Approximate values: calculated results with some random noise added.

Going by approximate DFT-HSE06, the segregation energy (from the interior of In0.5Ga0.5As) for Mg in place of Ga or In at the interface of In0.5Ga0.5As on InP(001) (1.43×10¹⁴ per cm²) should be about 0.1 eV.
Approximate DFT-HSE06 transition level above valence band (+5/+3) for a Ti–N defect pair (TiHf–NO) in ferroelectric orthorhombic hafnia (remark: the host may rearrange around N_O–Ti_Hf(+5)): 1.14 eV.
The approximate PBE0 prediction for the transition level above valence band (-1/-2) of F on O's site next to W on Hf's site in HfZrO4 (Pc, an ordered alloy) (remark: some electrons of F_O–W_Hf(-2) may be the host's own) is 5.20 eV.
Based on approximate DFT-HSE06, the valence band offset (Ge less Si0.25Ge0.75) for the interface of Ge on Si0.25Ge0.75(001) (remark: the alloy is an ordered stand-in) is estimated at about 0.08 eV.
Within approximate HSE06 with spin–orbit coupling, the segregation energy from the bulk for the P-doped a-Ti0.33Si0.67/Si contact (sample 2, dopant on Si site 2 in plane 1, with 4 Si neighbors) comes to -0.68 eV.
If approximate r2SCAN+rVV10 with HSE06 band edges is used for monolayer InSe on Cr(110) (remark: the sheet didn't stay whole; this method failed a lab check: a barrier's change between two contacts, against spectra), the resulting hole barrier is about 2.0 eV.
Next is a Mg–Ca defect pair (MgHf–CaHf) in monoclinic hafnia (remark: the host may rearrange around Ca_Hf–Mg_Hf(0); the host may rearrange around Ca_Hf(0)), where approximate DFT-HSE06 puts the binding energy (positive if they attract) (between neutral defects) at 1.36 eV.
For N on O's site next to Sn on In's site in bixbyite In2O3 (Ia-3) (remark: N_O–Sn_In(+5) has rearranged away from the named sites; the host may rearrange around N_O–Sn_In(+5); N_O–Sn_In(+5) may not be converged; the host may rearrange around N_O–Sn_In(+3)), approximate PBE0 gives the transition level above valence band (+5/+3) as about 0.9 eV.
Within approximate DFT-HSE06, the binding energy (positive if they attract) (Fermi level at mid-gap) for a F–F defect pair (FO–FO) in theta-aluminum oxide comes to about -0.67 eV.
